Predictions of a model fitted to DFT for real and hypothetical materials (not first-principles results)

- La₂PdPt₃Mg₄ (No. 115): ML-DFT (r2SCAN) daylight transmission at 10 nm thickness 36.6 %
- Sc6Co5Zn (Immm): ML-DFT (r2SCAN) daylight transmission at 10 nm thickness 28.4 %
- Ga₂CuMoPt₂ (No. 194): ML-DFT (r2SCAN) daylight transmission at 10 nm thickness 22.5 %
- Y₂ZrInC (No. 123): ML-DFT (r2SCAN) daylight transmission at 10 nm thickness 20.9 %
- Mg₂Pt₃ (No. 64): ML-DFT (r2SCAN) daylight transmission at 10 nm thickness 23.6 %
- Sn2Ru3Ge (P4/mmm): ML-DFT (r2SCAN) daylight transmission at 10 nm thickness 25.1 %
- Pr2IrZn (P21/m): ML-DFT (r2SCAN) daylight transmission at 10 nm thickness 29.2 %
- HfZr₈AlBi₃ (No. 189): ML-DFT (r2SCAN) daylight transmission at 10 nm thickness 24.9 %
- ZnGa₇Al₄ (No. 2): ML-DFT (r2SCAN) daylight transmission at 10 nm thickness 8.66 %
- YNi₂Sb₂ (No. 12): ML-DFT (r2SCAN) daylight transmission at 10 nm thickness 30.6 %
- Zr₂MnZn (No. 123): ML-DFT (r2SCAN) daylight transmission at 10 nm thickness 25.2 %
- Sm₅IrTe₄ (No. 139): ML-r2SCAN+rVV10 daylight transmission at 10 nm thickness 55.9 %
- NaCs₄Te₄ (No. 164): ML-DFT (r2SCAN) daylight transmission at 10 nm thickness 96 %
- InAuSn (No. 216): ML-DFT (r2SCAN) daylight transmission at 10 nm thickness 14.1 %
- Sr₅Cu₂Zn₅ (No. 62): ML-DFT (r2SCAN) daylight transmission at 10 nm thickness 44.6 %
- MgHfSiCu (P4mm): ML-DFT (r2SCAN) daylight transmission at 10 nm thickness 24.4 %
- CoPt₈Sn₂ (No. 71): ML-DFT (r2SCAN) daylight transmission at 10 nm thickness 18.1 %
- BaRh₃Sb₂ (No. 74): ML-DFT (r2SCAN) daylight transmission at 10 nm thickness 31.7 %
- CaZnAs2 (I4/mmm): ML-r2SCAN+rVV10 daylight transmission at 10 nm thickness 67.1 %
- AgSn₃AsAu₃Se₂ (No. 115): ML-DFT (r2SCAN) daylight transmission at 10 nm thickness 26.6 %
- YPdSn4 (P21/m): ML-DFT (r2SCAN) daylight transmission at 10 nm thickness 17.3 %
- TiPd₆Al₅ (No. 65): ML-DFT (r2SCAN) daylight transmission at 10 nm thickness 28.8 %
- Y₂ScAu (No. 44): ML-DFT (r2SCAN) daylight transmission at 10 nm thickness 30.2 %
- SrPdCuSi₂ (No. 119): ML-DFT (r2SCAN) daylight transmission at 10 nm thickness 50.3 %